Every entry in this file is a machine-learned estimate of what the listed functional would return, not a calculated or measured result. Some random noise has been added.

Based on ML-predicted DFT-r2SCAN, the impurity-modified work of separation for Cd(0001) on lithium niobate-type LiNbO3(11-20) with S at 13.5 atoms per nm² trapped beneath the film (remark: not checked against measurements) is estimated at 0.0 J m⁻².
The predicted relaxed work of separation (cost per unit area of detaching the film, with the impurity on the more favourable face) for the Ru(0001)/O-ended delafossite-type PdCoO2(0001) boundary decorated with 0.14 ML of S (remark: this method has passed no lab check, and failed one on pairs that react), using ML-predicted r²SCAN+rVV10, is 2.59 J m⁻².
This section concerns the Al3Sc(111)/rock salt-type ZrC(001) interface with 2/3 ML of B (remark: not checked against measurements), whose relaxed work of separation in ML-predicted DFT-r2SCAN is 2.60 J m⁻².
Evaluating the relaxed adhesion energy (work per area to split the interface, minimized over which surface keeps the impurity) for a layer of Mo(110) on a substrate of TaN-ended ε-Fe2N-type Ta2N(10-11) with Cl at 6.3 atoms per nm² sandwiched between them (remark: not checked against measurements) with ML-predicted DFT-r2SCAN gives 0.5 J m⁻².
With exchange and correlation described by ML-predicted r²SCAN+rVV10, the work of separation after relaxation for Co2Si-type Ni2Si(210) covered first with 6.4 atoms of O per square nanometre and then with Os(0001) (remark: this method has passed no lab check, and failed one on pairs that react) is 2.7 J m⁻².
ML-predicted r²SCAN+rVV10 | Sb(0001) on B-type pentoxide-type Ta2O5(100) with Cl impurities at 1.3e15 cm⁻² trapped beneath the film (remark: this method failed a lab check: a work of adhesion's change between two substrates) | film-substrate work of separation (including relaxation, with the impurity remaining on the surface where it is more stable) | 0.3 J m⁻²
Turning to TiN(001) on ζ-Fe2N-type V2C(110) with N at 7.3 atoms per nm² where the two meet (remark: not checked against measurements), the ML-predicted DFT-r2SCAN relaxed work of adhesion amounts to about 1.15 J m⁻².
In ML-predicted r²SCAN+rVV10, the work of separation (relaxed separated slabs minus the joined interface, per unit area, with the impurity on its preferred side) associated with RuAl(110) on rhombohedral oxyfluoride-type YOF(0001) with 8.1 Mg atoms per square nanometre where the two meet (remark: this method failed a lab check: a work of adhesion's change between two substrates) is 0.88 J m⁻².
Going by ML-predicted DFT-r2SCAN, the relaxed adhesion energy (work per area to split the interface, minimized over which surface keeps the impurity) for Ru(0001) bonded to rhombohedral perovskite-type LaAlO3(10-14) with Al at an areal density of 8.2 nm^-2 in between (remark: not checked against measurements) should be 1.5 J m⁻².
Within ML-predicted r²SCAN+rVV10, the work of separation (relaxed separated slabs minus the joined interface, per unit area, with the impurity on its preferred side) for a film of Ir(001) on rock salt-type VN(110) with N at an areal density of 6.3 nm^-2 at the interface (remark: this method has passed no lab check, and failed one on pairs that react) comes to 2.8 J m⁻².
The ML-predicted DFT-r2SCAN result for the relaxed work of adhesion of the Al(001)/TiO2(110) (rutile type) stack with 12.5 C atoms per square nanometre between the layers (remark: not checked against measurements) is 0.9 J m⁻².
